{"formula": "rhombohedral GaAuPt6", "sg": "R-3", "xc": "ML-DFT (r2SCAN)", "reflectivity (650 nm) [%]": 67.3}
{"formula": "monoclinic Mg2NiCu", "sg": "P21/m", "xc": "ML-DFT (r2SCAN)", "reflectivity (650 nm) [%]": 64.0}
{"formula": "ZnAg4Ta", "sg": "Cmmm", "xc": "ML-DFT (r2SCAN)", "reflectivity (650 nm) [%]": 63.2}
{"formula": "tetragonal Ba2AgGa", "sg": "P4/mmm", "xc": "ML-DFT (r2SCAN)", "reflectivity (650 nm) [%]": 50.5}
{"formula": "monoclinic Ba9Sr7Ca3Mg3", "sg": "C2/m", "xc": "ML-DFT (r2SCAN)", "reflectivity (650 nm) [%]": 64.7}
{"formula": "cubic Co4As", "sg": "Pm-3m", "xc": "ML-DFT (r2SCAN)", "reflectivity (650 nm) [%]": 60.9}
{"formula": "tetragonal YCoSi3", "sg": "I4mm", "xc": "ML-DFT (r2SCAN)", "reflectivity (650 nm) [%]": 57.7}
{"formula": "Fe5Pd4P4", "sg": "I4/m", "xc": "ML-DFT (r2SCAN)", "reflectivity (650 nm) [%]": 53.2}
{"formula": "Y8Pd3PS4", "sg": "R3", "xc": "ML-DFT (r2SCAN)", "reflectivity (650 nm) [%]": 32.9}
{"formula": "monoclinic Sr2Pt2Ge", "sg": "C2/c", "xc": "ML-DFT (r2SCAN)", "reflectivity (650 nm) [%]": 50.9}
{"formula": "monoclinic Ni3Ge2Se11S", "sg": "C2/m", "xc": "ML-r2SCAN+rVV10", "reflectivity (650 nm) [%]": 45.8}
{"formula": "orthorhombic Cu5SZn2", "sg": "Pbam", "xc": "ML-DFT (r2SCAN)", "reflectivity (650 nm) [%]": 62.1}
{"formula": "orthorhombic Ta3Ru4Si", "sg": "Pmmm", "xc": "ML-DFT (r2SCAN)", "reflectivity (650 nm) [%]": 50.9}
{"formula": "Ag3SbTe4", "sg": "I-42m", "xc": "ML-r2SCAN+rVV10", "reflectivity (650 nm) [%]": 28.6}
{"formula": "BaLa6AgP2Pd6", "sg": "P-3m1", "xc": "ML-DFT (r2SCAN)", "reflectivity (650 nm) [%]": 44.2}
{"formula": "MgIn5", "sg": "C2/m", "xc": "ML-DFT (r2SCAN)", "reflectivity (650 nm) [%]": 90.5}
{"formula": "hexagonal Zr2PdGa3", "sg": "P63/mmc", "xc": "ML-DFT (r2SCAN)", "reflectivity (650 nm) [%]": 51.2}
{"formula": "tetragonal V2PNi9", "sg": "P4/mmm", "xc": "ML-DFT (r2SCAN)", "reflectivity (650 nm) [%]": 66.8}
{"formula": "monoclinic La3Au2Sb4", "sg": "C2/m", "xc": "ML-r2SCAN+rVV10", "reflectivity (650 nm) [%]": 48.6}
{"formula": "tetragonal Ca2Ni4SnSb3", "sg": "P-4m2", "xc": "ML-DFT (r2SCAN)", "reflectivity (650 nm) [%]": 50.4}
{"formula": "orthorhombic Fe3Cu15Si10", "sg": "Pmm2", "xc": "ML-DFT (r2SCAN)", "reflectivity (650 nm) [%]": 59.4}
{"formula": "orthorhombic In3Sc5", "sg": "Cmmm", "xc": "ML-DFT (r2SCAN)", "reflectivity (650 nm) [%]": 54.3}
{"formula": "monoclinic Li9U2Ga3Pd6", "sg": "Cc", "xc": "ML-DFT (r2SCAN)", "reflectivity (650 nm) [%]": 61.1}
{"formula": "orthorhombic YNiIr2Si2", "sg": "Imma", "xc": "ML-DFT (r2SCAN)", "reflectivity (650 nm) [%]": 51.0}